ML-r2SCAN predicts that the (01-11) surface of Ti2NH [P3m1] has a work function of 3.53 eV.